Estimated by a model fitted to DFT

Within ML-estimated r2SCAN+rVV10, the tetragonal Zr₂Si(001)/tetragonal SnO₂(110) interface (remark: this method failed a lab check: work of separation) is found to have a work of separation of 4.9 J/m².
the cubic TmAu(111)/γ-Ni(111) interface was studied in ML-estimated r2SCAN+rVV10, where its work of separation equals 3.2 J/m².
the orthorhombic HfTe₅(010)/rhombohedral Pt₂Te₃(0001) interface was studied in ML-estimated r2SCAN+rVV10, where its work of separation equals 0.3 J/m².
Within ML-estimated r2SCAN+rVV10, the antifluorite Ir₂P(110)/orthorhombic BaPdS₂(110) interface (remark: this method failed a lab check: work of separation) is found to have a work of separation of 1.3 J/m².
Within ML-estimated r2SCAN+rVV10, P-6m2 NbN(10-10) on Pna21 BiInO3(010) (remark: this method failed a lab check: work of separation) is found to have a work of separation of 1.3 J/m².
the tetragonal Sn(101)/hexagonal Ru₂B₃(101̄0) interface was studied in ML-estimated r2SCAN+rVV10, where its work of separation equals 2.3 J/m².
the P-AuBr(001)/tetragonal Ba₂CaWO₆(110) interface was studied in ML-estimated r2SCAN+rVV10, where its work of separation equals 0.4 J/m².
Within ML-estimated r2SCAN+rVV10, the tetragonal TaO₂(100)/Co2Si-type Ni₂Ge(101) interface is found to have a work of separation of 1.3 J/m².
Within ML-estimated r2SCAN+rVV10, the rhombohedral AlF₃(011̄2)/monoclinic HfS₃(001) interface is found to have a work of separation of 0.2 J/m².
the tetragonal Ta₂Ni(101)/rhombohedral LiPb(101̄1) interface was studied in ML-estimated r2SCAN+rVV10, where its work of separation equals 2.6 J/m².
Within ML-estimated r2SCAN+rVV10, Fm-3m CdF2(111) on P-3m1 Ba5Nb4O15(0001) is found to have a work of separation of 0.6 J/m².
the hexagonal CdS(0001)B/rhombohedral RbHoSe₂(0001) interface was studied in ML-estimated r2SCAN+rVV10, where its work of separation equals 0.6 J/m².
the tetragonal MoO₂(100)/cubic PdCu₃(110) interface was studied in ML-estimated r2SCAN+rVV10, where its work of separation equals 1.4 J/m².
Within ML-estimated r2SCAN+rVV10, the CaCu5-type YCo₅(0001)/face-centered cubic Al(100) interface is found to have a work of separation of 4.3 J/m².
Within ML-estimated r2SCAN+rVV10, Os(0001)/B-terminated MgB₂(0001) (remark: this method has passed no lab check, and failed one on pairs that react) is found to have a work of separation of 5.6 J/m².
Pm-3m CsPbBr3(100) on Fd-3m Si(100) was studied in ML-estimated r2SCAN+rVV10, where its work of separation equals 0.9 J/m².
the α-NaFeO2-type KBiS₂(101̄4)/cubic RbAu(110) interface was studied in ML-estimated r2SCAN+rVV10, where its work of separation equals 0.5 J/m².
the body-centered cubic Mo(100)/rhombohedral NaLuS₂(101̄4) interface was studied in ML-estimated r2SCAN+rVV10 (remark: this method failed a lab check: work of separation), where its work of separation equals 1.5 J/m².
the hexagonal NiSb(0001)/triclinic Bi₄O₇(100) interface was studied in ML-estimated r2SCAN+rVV10 (remark: this method failed a lab check: work of separation), where its work of separation equals 1.9 J/m².
the orthorhombic Pd₃B(010)/rhombohedral LaAlO₃(0001) interface was studied in ML-estimated r2SCAN+rVV10 (remark: this method failed a lab check: work of separation), where its work of separation equals 1.2 J/m².
the B1 ErAs(100)/tetragonal TiAl₃(001) interface was studied in ML-estimated r2SCAN+rVV10, where its work of separation equals 1.9 J/m².
Cmcm Sr3Sn2O7(100) on P-3m1 SrMg2Sb2(0001) was studied in ML-estimated r2SCAN+rVV10, where its work of separation equals 1.2 J/m².
the hexagonal BaAg₅(101̄0)/bct In(101) interface was studied in ML-estimated r2SCAN+rVV10, where its work of separation equals 1.4 J/m².
the cubic GaSb(100)/cubic ScNiSb(100) interface was studied in ML-estimated r2SCAN+rVV10, where its work of separation equals 2.3 J/m².
P6222 TaGe2(10-10) on Pnma SrIn2O4(001) was studied in ML-estimated r2SCAN+rVV10 (remark: this method failed a lab check: work of separation), where its work of separation equals 2 J/m².
Within ML-estimated r2SCAN+rVV10, the tetragonal TiAl₃(001)/cubic HgF₂(110) interface (remark: this method failed a lab check: work of separation) is found to have a work of separation of 3.9 J/m².
Within ML-estimated r2SCAN+rVV10, the B2 NdHg(100)/orthorhombic SrHfO₃(010) interface (remark: this method failed a lab check: work of separation) is found to have a work of separation of 1.6 J/m².
I4/mmm Mn2Au(110) on I4/mmm ZrH2(101) was studied in ML-estimated r2SCAN+rVV10, where its work of separation equals 2.1 J/m².
Within ML-estimated r2SCAN+rVV10, the hexagonal YB₂(112̄0)/ε-Cu₁₅Si₄(110) interface is found to have a work of separation of 3.3 J/m².
Pm-3m NbIr3(110) on Fd-3m PrPt2(110) was studied in ML-estimated r2SCAN+rVV10, where its work of separation equals 4.7 J/m².
Within ML-estimated r2SCAN+rVV10, the β-DyH₂(110)/monoclinic Zn₃Mo₂O₉(001) interface (remark: this method failed a lab check: work of separation) is found to have a work of separation of 1.8 J/m².
the hexagonal NbN(101̄1)/tetragonal Sn(100) interface was studied in ML-estimated r2SCAN+rVV10, where its work of separation equals 2.8 J/m².